Estimated by a model fitted to DFT

## cubic Yb(111)/hexagonal Mg(10-11) junction
ML-r2SCAN+rVV10 results
work of separation (WoS): 1.45 J/m2

## tetragonal WB(001)/L12 ScRh3(100) junction
ML-r2SCAN+rVV10 results
work of separation (WoS): 5.01 J/m2

## cubic Fe(100)/C15 LuIr2(100) junction
ML-r2SCAN+rVV10 results
work of separation (WoS): 3.54 J/m2

## cubic MgAu(110)/rhombohedral Ni3C(10-14) junction
ML-r2SCAN+rVV10 results
work of separation (WoS): 3.11 J/m2

## Fd-3m HfMo2(111) on Pm-3m PrMg(100)
ML-r2SCAN+rVV10 results
work of separation (WoS): 3.31 J/m2

## orthorhombic BaGeO3(001)/β-KBiS2(11-20) junction
ML-r2SCAN+rVV10 results
work of separation (WoS): 0.45 J/m2

## C40 NbGe2(0001)/cubic ScPd3(111) junction
ML-r2SCAN+rVV10 results
work of separation (WoS): 3.42 J/m2

## tetragonal Hf2Si(001)/B2 PrMg(111) junction
ML-r2SCAN+rVV10 results
work of separation (WoS): 2.64 J/m2

## cubic LaSn3(100)/fcc Au(100) junction
ML-r2SCAN+rVV10 results
work of separation (WoS): 2.25 J/m2

## orthorhombic BaBr2(001)/monoclinic ZnAs2(100) junction
ML-r2SCAN+rVV10 results
work of separation (WoS): 0.33 J/m2

## cubic ZrRu(110)/trigonal Ho2O2Se(0001) junction
ML-r2SCAN+rVV10 results
remark: this method failed a lab check: work of separation
work of separation (WoS): 2.03 J/m2

## Pm-3m ErMg(110) on Pnma Co2Si(100)
ML-r2SCAN+rVV10 results
work of separation (WoS): 3.88 J/m2

## rhombohedral Ba2BiSbO6(11-20)/trigonal TiS2(0001) junction
ML-r2SCAN+rVV10 results
work of separation (WoS): 0.35 J/m2

## hexagonal NiSb(10-11)/tetragonal MgSiAs2(001) junction
ML-r2SCAN+rVV10 results
remark: this method failed a lab check: work of separation
work of separation (WoS): 1.82 J/m2

## trigonal TiSe2(0001)/1T'-MoTe2(001) junction
ML-r2SCAN+rVV10 results
work of separation (WoS): 0.37 J/m2

## orthorhombic Pd7Se4(100)/orthorhombic ZnSiN2(010) junction
ML-r2SCAN+rVV10 results
remark: this method failed a lab check: work of separation
work of separation (WoS): 1.67 J/m2